Q: What does ML-HSE06 with spin–orbit coupling give for In0.625Al0.3125Ga0.0625P/AlP on AlAs0.625P0.375(001) (remark: this method failed a lab check)?
A: The barrier height for holes going from the first layer to the second layer is 0.4 eV.

Q: What does ML-HSE06 with spin–orbit coupling give for In0.0625Al0.875Ga0.0625As/In0.125Al0.875P0.75Sb0.25 on GaAs(001) (remark: this method failed a lab check)?
A: The barrier height for holes going from the first layer to the second layer is -0.2 eV.

Q: What does ML-HSE06 with spin–orbit coupling give for CdSe₀.₃₇₅Te₀.₆₂₅/Al₀.₂₅Ga₀.₇₅As₀.₁₈₇₅Sb₀.₈₁₂₅ on AlAs₀.₆₈₇₅Sb₀.₃₁₂₅(001) (remark: this method failed a lab check)?
A: The barrier height for holes going from the first layer to the second layer is -0.6 eV.

Q: What does ML-HSE06 with spin–orbit coupling give for In0.75Al0.25P/Al0.6875Ga0.3125As0.25Sb0.75 on GaSb(001) (remark: this method failed a lab check)?
A: The barrier height for holes going from the first layer to the second layer is -0.5 eV.

Task: estimate the ML-HSE06 with spin–orbit coupling result for In₀.₅Ga₀.₅Sb/HgSe on CdS(001) (remark: this method failed a lab check).
Answer: barrier height for holes going from the first layer to the second layer 1.0 eV

Q: What does ML-HSE06 with spin–orbit coupling give for In₀.₄₃₇₅Al₀.₅₆₂₅As/Al₀.₁₈₇₅Ga₀.₈₁₂₅As₀.₃₁₂₅Sb₀.₆₈₇₅ on GaAs(001) (remark: this method failed a lab check)?
A: The barrier height for holes going from the first layer to the second layer is -1.0 eV.

Task: estimate the ML-HSE06 with spin–orbit coupling result for In₀.₄₃₇₅Al₀.₅₆₂₅As₀.₃₇₅P₀.₆₂₅/Al₀.₅₆₂₅Ga₀.₄₃₇₅As on In₀.₁₈₇₅Al₀.₈₁₂₅As(001) (remark: this method failed a lab check).
Answer: barrier height for holes going from the first layer to the second layer -0.3 eV

Q: What does ML-HSE06 with spin–orbit coupling give for In₀.₀₆₂₅Al₀.₀₆₂₅Ga₀.₈₇₅As₀.₉₃₇₅Sb₀.₀₆₂₅/Zn₀.₄₃₇₅Cd₀.₀₆₂₅Mg₀.₅Se on GaP₀.₆₈₇₅Sb₀.₃₁₂₅(110) (remark: this method failed a lab check)?
A: The barrier height for holes going from the first layer to the second layer is 1.4 eV.

Q: What does ML-HSE06 with spin–orbit coupling give for GaSb/Al0.625Ga0.375P0.0625Sb0.9375 on GaAs(001) (remark: this method failed a lab check)?
A: The barrier height for holes going from the first layer to the second layer is 0.4 eV.

Q: What does ML-HSE06 with spin–orbit coupling give for GaSb/Al0.375Ga0.625As0.25Sb0.75 on AlAs0.375Sb0.625(110) (remark: this method failed a lab check)?
A: The barrier height for holes going from the first layer to the second layer is 0.4 eV.

Q: What does ML-HSE06 with spin–orbit coupling give for In₀.₄₃₇₅Al₀.₅₆₂₅As₀.₃₇₅Sb₀.₆₂₅/InAs on CdTe(110) (remark: this method failed a lab check)?
A: The barrier height for holes going from the first layer to the second layer is 0.1 eV.

Q: What does ML-HSE06 with spin–orbit coupling give for Hg0.0625Mg0.9375Te/Zn0.1875Cd0.5Mg0.3125Te on CdTe(001) (remark: this method failed a lab check)?
A: The barrier height for holes going from the first layer to the second layer is -0.4 eV.

Q: What does ML-HSE06 with spin–orbit coupling give for In₀.₁₈₇₅Al₀.₆₈₇₅Ga₀.₁₂₅N/Al₀.₅₆₂₅Ga₀.₄₃₇₅N on GaN(0001) (remark: this method failed a lab check)?
A: The barrier height for holes going from the first layer to the second layer is 0.1 eV.

Task: estimate the ML-HSE06 with spin–orbit coupling result for InAs0.625P0.375/MgS on Zn0.625Cd0.375Se(001) (remark: this method failed a lab check).
Answer: barrier height for holes going from the first layer to the second layer 2.3 eV

Q: What does ML-HSE06 with spin–orbit coupling give for ZnTe/InAs₀.₈₁₂₅P₀.₁₈₇₅ on GaSb(001) (remark: this method failed a lab check)?
A: The barrier height for holes going from the first layer to the second layer is 0.0 eV.

Q: What does ML-HSE06 with spin–orbit coupling give for In₀.₀₆₂₅Al₀.₉₃₇₅N/Al₀.₅₆₂₅Ga₀.₄₃₇₅N on GaN(0001) (remark: this method failed a lab check)?
A: The barrier height for holes going from the first layer to the second layer is -0.2 eV.

Task: estimate the ML-HSE06 with spin–orbit coupling result for Zn0.6875Cd0.3125Se/In0.6875Al0.3125As0.75P0.25 on InP(110) (remark: this method failed a lab check).
Answer: barrier height for holes going from the first layer to the second layer -0.7 eV

Q: What does ML-HSE06 with spin–orbit coupling give for Al₀.₃₇₅Ga₀.₆₂₅As₀.₅₆₂₅Sb₀.₄₃₇₅/MgS₀.₅Se₀.₅ on GaAs(110) (remark: this method failed a lab check)?
A: The barrier height for holes going from the first layer to the second layer is 2.5 eV.

Task: estimate the ML-HSE06 with spin–orbit coupling result for In₀.₁₂₅Al₀.₂₅Ga₀.₆₂₅N/ZnO on CdO(0001) (remark: this method failed a lab check).
Answer: barrier height for holes going from the first layer to the second layer 0.0 eV

Q: What does ML-HSE06 with spin–orbit coupling give for AlSb/InP on GaSb(001) (remark: this method failed a lab check)?
A: The barrier height for holes going from the first layer to the second layer is 0.4 eV.

Task: estimate the ML-HSE06 with spin–orbit coupling result for AlSb0.75P0.25/Al0.25Ga0.75As on InP(110) (remark: this method failed a lab check).
Answer: barrier height for holes going from the first layer to the second layer 0.2 eV

Q: What does ML-HSE06 with spin–orbit coupling give for Al₀.₃₇₅Ga₀.₆₂₅As/In₀.₆₈₇₅Ga₀.₃₁₂₅As₀.₉₃₇₅Sb₀.₀₆₂₅ on InP(001) (remark: this method failed a lab check)?
A: The barrier height for holes going from the first layer to the second layer is -0.2 eV.

Task: estimate the ML-HSE06 with spin–orbit coupling result for Si₀.₃₇₅Ge₀.₆₂₅/Ge on GaAs(001) (remark: this method failed a lab check).
Answer: barrier height for holes going from the first layer to the second layer -0.3 eV

Task: estimate the ML-HSE06 with spin–orbit coupling result for HgS/In₀.₆₈₇₅Ga₀.₃₁₂₅As on Zn₀.₁₂₅Cd₀.₈₇₅Se(001) (remark: this method failed a lab check).
Answer: barrier height for holes going from the first layer to the second layer -0.5 eV

Task: estimate the ML-HSE06 with spin–orbit coupling result for CdTe/CdSe on In₀.₆₂₅Ga₀.₃₇₅Sb(001) (remark: this method failed a lab check).
Answer: barrier height for holes going from the first layer to the second layer 0.6 eV

Task: estimate the ML-HSE06 with spin–orbit coupling result for Si0.21875Ge0.78125/Zn0.4375Mg0.5625Se on InP(001) (remark: this method failed a lab check).
Answer: barrier height for holes going from the first layer to the second layer 1.9 eV

Task: estimate the ML-HSE06 with spin–orbit coupling result for InAs0.625P0.375/Hg0.375Cd0.625S0.6875Te0.3125 on Zn0.125Cd0.875Se(001) (remark: this method failed a lab check).
Answer: barrier height for holes going from the first layer to the second layer 0.2 eV

Q: What does ML-HSE06 with spin–orbit coupling give for In₀.₁₈₇₅Ga₀.₈₁₂₅Sb/In₀.₃₇₅Ga₀.₆₂₅Sb on InAs(001) (remark: this method failed a lab check)?
A: The barrier height for holes going from the first layer to the second layer is -0.1 eV.

Q: What does ML-HSE06 with spin–orbit coupling give for In0.9375Ga0.0625As/InAs0.3125P0.6875 on In0.75Al0.25As(001) (remark: this method failed a lab check)?
A: The barrier height for holes going from the first layer to the second layer is 0.3 eV.

Task: estimate the ML-HSE06 with spin–orbit coupling result for AlAs₀.₈₇₅P₀.₁₂₅/In₀.₂₅Ga₀.₇₅As on GaAs(001) (remark: this method failed a lab check).
Answer: barrier height for holes going from the first layer to the second layer -0.7 eV

Task: estimate the ML-HSE06 with spin–orbit coupling result for InAs₀.₂₅P₀.₇₅/HgTe on CdTe(001) (remark: this method failed a lab check).
Answer: barrier height for holes going from the first layer to the second layer -0.3 eV

Task: estimate the ML-HSE06 with spin–orbit coupling result for InAs₀.₀₆₂₅P₀.₉₃₇₅/Cd₀.₈₇₅Mg₀.₁₂₅S₀.₈₁₂₅Te₀.₁₈₇₅ on AlAs₀.₅Sb₀.₅(001) (remark: this method failed a lab check).
Answer: barrier height for holes going from the first layer to the second layer 0.5 eV